# ML estimates

Q: What does ML-r2SCAN give for cubic InZnPt6 (Fm-3m)?
A: The G is 70 GPa.

Q: What does ML-r2SCAN give for YAuRu2O6 (P-3)?
A: The G is 33.2 GPa.

Task: estimate the ML-r2SCAN result for orthorhombic Al5Cu2Pt (Immm).
Answer: G 63 GPa

Q: What does ML-r2SCAN give for monoclinic Al3CuNi6 (P21/m)?
A: The G is 80 GPa.